formula, symmetry, system, theory, remark, result
monoclinic C8H6AgN3O2, "P21/c, monoclinic", -, ML-r²SCAN+rVV10, -, hole mass 5.8 m_e
"HfGeOxNy glass (Hf:Ge = 74:26, O:N = 66:34)", -, -, ML-r²SCAN with HSE06's shift, a learned potential made the glass; this method failed a lab check, predicted Tauc gap 3.64 eV
Ir (001)/Ga2O3 (11−20) (corundum type), -, -, ML-r²SCAN+rVV10, this method failed a lab check, work of separation 2.01 J/m²
monoclinic CaAsP, "C2, monoclinic", "neutral calcium vacancy defect (Vac_{Ca}), Ca-rich", ML-r²SCAN, -, formation energy 4.51 eV
"AlAsSb (31.25% Sb)/In0.8125Al0.1875As0.5P0.5 heterojunction, pseudomorphic on GaAs0.375P0.625(001)", -, -, ML-HSE06+SOC, this method failed a lab check, electron barrier from the first layer into the second 0.01 eV
triclinic C7H7N3Sr2S, "P-1, triclinic", -, ML-r²SCAN+rVV10, -, hole mass 4.9 m_e
orthorhombic TaTi3(010), "Cmcm, orthorhombic", -, ML-r²SCAN, -, adsorption energy of O by r2SCAN -3.56 eV
monoclinic LaAgZnTeO6, "P21, monoclinic", -, ML-r²SCAN+rVV10, -, static dielectric constant 16.7
cubic Cs2AgGdBr6, "Fm-3m, cubic", -, ML-r²SCAN+rVV10, -, electron effective mass 9.4 electron masses
monoclinic La2Sn3TeO12, "Cc, monoclinic", temperature: 300, ML-r²SCAN, -, mean lattice thermal conductivity with one isotope of each element at 300 K by the Boltzmann equation in r2SCAN 5.1 W/(m K)
Ru dissolved in Co (hcp) at 850 K, -, -, ML-r²SCAN, -, free energy of segregation to grain boundaries -0.20 eV
amorphous Zr62Si28Al10 oxide, -, -, ML-r²SCAN+rVV10, a learned potential made the glass, formation energy -3.40 eV/atom
triclinic Ba3Zn2Ge5O10(111), "P-1, triclinic", -, ML-r²SCAN, -, surface energy 0.48 J/m²
orthorhombic Sc3Ga3Al(110), "Cmcm, orthorhombic", -, ML-r²SCAN, -, work function 3.70 eV
tetragonal CsNaTe, "P4/nmm, tetragonal", antimony incorporated on the tellurium sublattice (Sb_{Te}), ML-r²SCAN+rVV10 with HSE06 band edges, further charges may be stable, transition level above valence band (+1/0) 0.44 eV
"AlGaAs (31.25% Al)/InP heterojunction, pseudomorphic on CdSe(001)", -, -, ML-HSE06+SOC, this method failed a lab check, electron barrier from the first layer into the second -0.08 eV
tetragonal Ti3V4Ga6Si9W2, "P4mm, tetragonal", -, "ML-r²SCAN, quasi-harmonic to first order", -, mean linear thermal expansion at 300 K by r2SCAN 8.9 10⁻⁶/K
Cu3Pt2In3, P-62m, -, ML-r²SCAN, -, bulk modulus 133 GPa
monoclinic ordered YZnIn0.5Al0.5(100), "Cm, monoclinic", -, ML-r²SCAN, -, surface energy 1.28 J/m²
triclinic C18H15Sb3O4, "P-1, triclinic", -, ML-r²SCAN+rVV10, -, hole mass 5.8 m_e
NiTe2 contact to ML GaS, -, -, ML-r²SCAN+rVV10 with HSE06 band edges, this method failed a lab check, electron barrier 0.98 eV
amorphous Mg25In10S65, -, -, ML-r²SCAN+rVV10, a learned potential made the glass, density 3.03 g/cm³
hexagonal InCo3Pd2, "P63/mmc, hexagonal", -, ML-r²SCAN+rVV10, -, predicted band gap 0.00 eV
amorphous Al56Mg44 oxynitride with 65% N, -, -, ML-r²SCAN+rVV10, a learned potential made the glass, density 2.92 g/cm³
Au (111)/Mo-ended CuAl2-type Mo2B (001), -, -, ML-r²SCAN+rVV10, this method failed a lab check, work of separation 3.84 J/m²
amorphous Si51Na35Ti14 oxide, -, -, ML-r²SCAN, a learned potential made the glass, static dielectric constant 6.80
P6422 TaSi2(10-10) on P3121 Se(10-10), -, -, ML-r²SCAN+rVV10 with HSE06 band edges, this method failed a lab check, electron barrier 1.08 eV
Nb0.71In0.29O2.21 glass, -, -, ML-r²SCAN+rVV10, a learned potential made the glass, formation energy -2.63 eV/atom
Tl(0001) on Si3N4(10−10) (α-silicon nitride structure), -, -, ML-r²SCAN+rVV10 with HSE06 band edges, -, electron barrier 4.05 eV
Pm-3n V3Sn(100) on Fm-3m LiCl(100), -, -, ML-r²SCAN+rVV10 with HSE06 band edges, this method failed a lab check, electron barrier 2.98 eV
trigonal TiAl4C4, "P-3m1, trigonal", "neutral aluminum vacancy defect (Vac_{Al}), Al-rich", ML-r²SCAN, -, formation energy 3.51 eV
NdGaTe2, P21/m, -, ML-r²SCAN+rVV10, 4f levels left out, predicted band gap 1.06 eV